solid solution of titanium in molybdenum at a temperature of 450 K
functional: ML-r2SCAN meta-GGA
free energy of segregation to grain boundaries: -0.13 eV

solid solution of osmium in tungsten at a temperature of 600 K
functional: ML-r2SCAN meta-GGA
free energy of segregation to grain boundaries: -1.23 eV

solid solution of tin in aluminum at a temperature of 550 K
functional: ML-r2SCAN meta-GGA
free energy of segregation to grain boundaries: -0.67 eV

solid solution of technetium in copper at a temperature of 800 K
functional: ML-r2SCAN meta-GGA
free energy of segregation to grain boundaries: -0.29 eV

solid solution of hydrogen in titanium at a temperature of 600 K
functional: ML-r2SCAN meta-GGA
free energy of segregation to grain boundaries: 0.01 eV

solid solution of sulfur in aluminum at a temperature of 400 K
functional: ML-r2SCAN meta-GGA
free energy of segregation to grain boundaries: -1.10 eV

solid solution of platinum in titanium at a temperature of 700 K
functional: ML-r2SCAN meta-GGA
free energy of segregation to grain boundaries: -0.42 eV

S in Pt at 700 K
functional: ML-r2SCAN meta-GGA
free energy of segregation to grain boundaries: -1.18 eV

solid solution of aluminum in tungsten at a temperature of 800 K
functional: ML-r2SCAN meta-GGA
free energy of segregation to grain boundaries: -0.54 eV

solid solution of chromium in copper at a temperature of 500 K
functional: ML-r2SCAN meta-GGA
free energy of segregation to grain boundaries: -0.31 eV

Al in Pt at 400 K
functional: ML-r2SCAN meta-GGA
free energy of segregation to grain boundaries: -0.05 eV

solid solution of chlorine in tungsten at a temperature of 500 K
functional: ML-r2SCAN meta-GGA
free energy of segregation to grain boundaries: -2.81 eV

solid solution of cadmium in tungsten at a temperature of 750 K
functional: ML-r2SCAN meta-GGA
free energy of segregation to grain boundaries: -1.43 eV

solid solution of indium in silver at a temperature of 600 K
functional: ML-r2SCAN meta-GGA
free energy of segregation to grain boundaries: -0.12 eV

solid solution of nickel in titanium at a temperature of 450 K
functional: ML-r2SCAN meta-GGA
free energy of segregation to grain boundaries: -0.63 eV

Sr in Ni at 550 K
functional: ML-r2SCAN meta-GGA
free energy of segregation to grain boundaries: -2.20 eV

solid solution of phosphorus in copper at a temperature of 500 K
functional: ML-r2SCAN meta-GGA
free energy of segregation to grain boundaries: -0.88 eV

Br in Co at 850 K
functional: ML-r2SCAN meta-GGA
free energy of segregation to grain boundaries: -1.18 eV

solid solution of iron in aluminum at a temperature of 650 K
functional: ML-r2SCAN meta-GGA
free energy of segregation to grain boundaries: -0.35 eV

solid solution of bismuth in nickel at a temperature of 900 K
functional: ML-r2SCAN meta-GGA
free energy of segregation to grain boundaries: -1.13 eV

solid solution of rhodium in tantalum at a temperature of 750 K
functional: ML-r2SCAN meta-GGA
free energy of segregation to grain boundaries: -0.59 eV

solid solution of phosphorus in copper at a temperature of 900 K
functional: ML-r2SCAN meta-GGA
free energy of segregation to grain boundaries: -0.83 eV

solid solution of selenium in aluminum at a temperature of 850 K
functional: ML-r2SCAN meta-GGA
free energy of segregation to grain boundaries: -0.87 eV

solid solution of phosphorus in palladium at a temperature of 600 K
functional: ML-r2SCAN meta-GGA
free energy of segregation to grain boundaries: -1.29 eV